Estimates for ideal, clean interfaces

{"formula": "R-3m RbSmO2(10-11) on I-42d AgAlSe2(110)", "xc": "ML-r2SCAN+rVV10", "work of separation [J/m²]": 0.95}
{"formula": "film of Sr₂Ru₃O₁₀(101̄) [C2/m] on V₃Sb(100) [Pm3̄n]", "xc": "ML-r2SCAN+rVV10", "work of separation [J/m²]": 4.97}
{"formula": "film of CuSe₂(010) [Pnnm] on Nb₃Te₄(101̄0) [P6₃/m]", "xc": "ML-r2SCAN+rVV10", "work of separation [J/m²]": 1.18}
{"formula": "film of AgScO₂(0001) [R3̄m] on Ag₂SO₄(011) [Fddd]", "xc": "ML-r2SCAN+rVV10", "work of separation [J/m²]": 1.21}